Formula, Space group, Functional, Result
ordered Cs0.25K0.25Rb0.5CaSb, R-3m, ML-r2SCAN+rVV10, m_h* 2.61 m0
Fr2Zr3OF12, Pnma, ML-r2SCAN, m_h* 24.6 m0
AlIBr6, P21, ML-r2SCAN+rVV10, m_h* 6.0 m0
C2H8CdN4O8Re2S2, P-1, ML-r2SCAN+rVV10, m_h* 9.9 m0
Ga5YN6, C2/m, ML-r2SCAN, m_h* 1.20 m0
Ca2La3Ti4FeBiO17, P2/m, ML-r2SCAN+U, m_h* 16.7 m0
In2SnO5, I41/amd, ML-r2SCAN, m_h* 3.08 m0
C7H5Br2FN2S3, P-1, ML-r2SCAN+rVV10, m_h* 5.0 m0
BaSr3Hf2Zr2N8, C2/m, ML-r2SCAN, m_h* 0.71 m0
Tl3Mg2F7, I4/mmm, ML-r2SCAN, m_h* 1.71 m0
Sr3CoTh2O9, P-3m1, ML-r2SCAN+U, m_h* 2.59 m0
Tl3CeTm2S6, C2/m, ML-r2SCAN+rVV10, m_h* 33 m0
Y2Zn2O5, C2/c, ML-r2SCAN, m_h* 1.75 m0
C7Cl5I2NO, P212121, ML-r2SCAN+rVV10, m_h* 6.4 m0
YGaNpO6, P-31c, ML-r2SCAN, m_h* 21.3 m0
RbCa23Zr3TaO32, Cm, ML-r2SCAN, m_h* 7.7 m0
PbFCl-type NdSeF, -, ML-r2SCAN, m_h* 0.63 m0
CoAlO3, R-3, ML-r2SCAN, m_h* 5.5 m0
Li2RbPuCl6, R3, ML-r2SCAN+rVV10, m_h* 45 m0
Nd2Ti3O8Br2, P212121, ML-r2SCAN, m_h* 4.0 m0
Li2Mn2(SO4)3, Pbcn, ML-r2SCAN+U, m_h* 10.9 m0
ordered Zn0.75Cd0.25O, I-42m, "ML-r2SCAN, averaged at 300 K, over all directions", average effective mass of holes 1.61 m0
Rb2NaYCl6, P212121, ML-r2SCAN+rVV10, m_h* 9.3 m0
LaNdTe4O15, I-42m, ML-r2SCAN, m_h* 4.7 m0